Machine-learning estimates, not calculations

surrogate r2SCAN+rVV10 run on Pbcn Rh2O3(100) on I-42m Cu2ZnGeS4(110) finished: W_sep = 0.96 J m⁻²
surrogate r2SCAN+rVV10 run on film of Zn(0001) on La-terminated La2SiO5(010) (remark: this method failed a lab check: a work of adhesion's change between two substrates) finished: W_sep = 0.78 J m⁻²